Machine-learning estimates, not calculations

film of La(001) on ZrN(001)
functional: surrogate r²SCAN+rVV10
remark: this method has passed no lab check, and failed one on pairs that react
work of separation: 1.87 J/m²

tetragonal Zr3Si(110)/orthorhombic CoGe2(201) interface
functional: surrogate r²SCAN+rVV10
work of separation: 3.99 J/m²